Values estimated by a neural network for materials that may not exist:

When Li3Ba2MgSb4 (#115) is calculated with ML-r2SCAN, the SOC-corrected formation energy is -0.94 eV per atom. When ZrAuIr (#186) is calculated with ML-r2SCAN, the CIELAB lightness L* is 75.9.